| Formula | Method | Valence offset (film less substrate) [eV] |
|---|---|---|
| film of InSe(0001) [P6_3/mmc] on BaS3(100) [P-42_1m] | ML-r²SCAN+rVV10 with HSE06 band edges | 0.19 |
| film of RbLuO2(0001) [R-3m] on HfSiO4(110) [I4_1/amd] | ML-r²SCAN+rVV10 with HSE06 band edges | 5.57 |